Approximate values from a learned model for real and hypothetical materials:

## Sn2Zn5V5Y12 (space group #99)
ML-DFT (r2SCAN) results
phonon-limited resistivity at 300 K: 136 μΩ cm

## CoIn2Al5 (space group #2)
ML-DFT (r2SCAN) results
phonon-limited resistivity at 300 K: 20.4 μΩ cm